Learned estimates of DFT results for real and hypothetical materials (not simulated directly).

## Mn₁₂GeIr₃ (I4̄, tetragonal), interchange of one Ge atom and one Mn atom, charge: 0
ML-r2SCAN results
E_f (close antisite pair): 0.61 eV

## Ru₃As (Pmmn, orthorhombic), interchange of one As atom and one Ru atom, charge: 0
ML-r2SCAN results
E_f (close antisite pair): 2.10 eV

## Fe₇Co₄Ga (C2/m, monoclinic), interchange of one Fe atom and one Co atom, charge: 0
ML-r2SCAN results
E_f (close antisite pair): 0.03 eV

## CsSrZn4 (Immm), Cs and Sr on each other's sites, charge: 0
ML-r2SCAN results
E_f (close antisite pair): 0.59 eV

## Hf₃PtO₈ (P1̄, triclinic), interchange of one Hf atom and one Pt atom, charge: 0
ML-r2SCAN results
E_f (close antisite pair): 0.05 eV

## lithium tantalate (LiTaO₃) (P3, trigonal), interchange of one Li atom and one Ta atom, charge: 0
ML-r2SCAN results
E_f (close antisite pair): 2.13 eV

## Zr₈Mn₅BiB₂C₇ (Ima2, orthorhombic), interchange of one B atom and one Bi atom, charge: 0
ML-r2SCAN results
E_f (close antisite pair): 3.14 eV

## Fe₂PdC (P6₃/mmc, hexagonal), interchange of one Pd atom and one Fe atom, charge: 0
ML-r2SCAN results
E_f (close antisite pair): 0.98 eV

## BaMg₃O₄ (Pm3̄n, cubic), interchange of one Mg atom and one Ba atom, charge: 0
ML-r2SCAN results
E_f (close antisite pair): 3.06 eV

## Gd₇DyO₁₂ (I2₁2₁2₁, orthorhombic), interchange of one Gd atom and one Dy atom, charge: 0
ML-r2SCAN results
E_f (close antisite pair): -0.04 eV

## Al₈B₄N₆O₉ (P1̄, triclinic), interchange of one B atom and one N atom, charge: 0
ML-r2SCAN results
E_f (close antisite pair): 5.63 eV

## Y6MoO12 (R-3), Mo and Y on each other's sites, charge: 0
ML-r2SCAN results
E_f (close antisite pair): 1.58 eV

## Ba5Nb5Sc17 (Pnnm), Nb and Ba on each other's sites, charge: 0
ML-r2SCAN results
E_f (close antisite pair): 1.91 eV

## Au₃Si₄P₄H (R3m, rhombohedral), interchange of one Si atom and one P atom, charge: 0
ML-r2SCAN results
E_f (close antisite pair): 0.84 eV

## La₂PdTe (Cmcm, orthorhombic), interchange of one Pd atom and one La atom, charge: 0
ML-r2SCAN results
E_f (close antisite pair): 3.60 eV

## AGSe (AgGaSe₂) (I4̄2d, tetragonal), interchange of one Ag atom and one Ga atom, charge: 0
ML-r2SCAN results
E_f (close antisite pair): 1.46 eV

## PaVSiO₇ (P2₁3, cubic), interchange of one Pa atom and one Si atom, charge: 0
ML-r2SCAN results
E_f (close antisite pair): 2.64 eV

## CoGa₃ (P4₂/mnm, tetragonal), interchange of one Ga atom and one Co atom, charge: 0
ML-r2SCAN results
E_f (close antisite pair): 2.27 eV

## LaSn2Si2 (I4/mmm), Sn and Si on each other's sites, charge: 0
ML-r2SCAN results
E_f (close antisite pair): 0.52 eV

## iron palladium (FePd) (P4/mmm, tetragonal), interchange of one Fe atom and one Pd atom, charge: 0
ML-r2SCAN results
E_f (close antisite pair): 0.46 eV

## Co3Ir7 (Im-3m), Ir and Co on each other's sites, charge: 0
ML-r2SCAN results
E_f (close antisite pair): 0.04 eV

## BaTe2Au (Cmcm), Te and Ba on each other's sites, charge: 0
ML-r2SCAN results
E_f (close antisite pair): 2.44 eV

## Fe4Ir3 (P6/mmm), Ir and Fe on each other's sites, charge: 0
ML-r2SCAN results
E_f (close antisite pair): 0.22 eV

## BaCoC₂ (Cc, monoclinic), interchange of one Co atom and one Ba atom, charge: 0
ML-r2SCAN results
E_f (close antisite pair): 6.51 eV